These calculated values have been blurred a little, so none is exact.

The approximate r2SCAN with HSE06 band edges number for the hole barrier of GaN (000-1) contacted by Hf2Pd (remark: this method failed its lab check) is 3.25 eV.
In this work, the upper bound on the migration barrier (within the (1 0 -1) plane) for v_Ti-mediated Ga_Ti diffusion in anatase titanium(IV) oxide (5- charge state) (remark: The guest and the vacancy have formal charges of one sign, so they may repel, and be kept together only by the definition) at the approximate r2SCAN meta-GGA level is about 1.94 eV.
For Bi migration by the vacancy mechanism in Si (Fd-3m, diamond-cubic, on Si's site, paired with a vacancy of Si, charge -1, unpaired electrons: 2) (remark: If the spin changes on the way, to 0 unpaired electrons, the barrier in r2SCAN could be as low as 1.65 eV; If the spin changes on the way, to 0 unpaired electrons, the barrier in HSE06 could be as low as 1.52 eV), we find the approximate HSE06 hybrid DFT migration barrier (in all three dimensions) to be 2.18 eV.
Approximate r2SCAN meta-GGA puts the activation energy of diffusion for v_Ni-mediated Pt_Ni diffusion in nickel at about 2.61 eV.
If you need the segregation energy (from the interior of Al0.5Ga0.5As) for tellurium substituted for arsenic at the interface of Al0.5Ga0.5As grown on GaAs(001) (0.78×10¹⁴ per cm²), approximate r2SCAN meta-GGA gives about -0.1 eV.
We consider Re migration by the vacancy mechanism in Mo (Im-3m, bcc, on Mo's site, paired with a vacancy of Mo), for which the approximate r2SCAN meta-GGA solute-vacancy binding energy (positive if they attract) is 0.2 eV.
For nitrogen occupying the silicon site at the interface of GaP grown on (001)-oriented silicon (1.69×10¹⁴ per cm²) (remark: another sort of site lies lower), the segregation energy (from the interior of Si) at the approximate r2SCAN meta-GGA level of theory is -0.54 eV.
Based on approximate HSE06 hybrid DFT, the metastable transition level below conduction band (+1/0) for the v_N-B_Si associate in β-trisilicon tetranitride is estimated at about 5.08 eV.
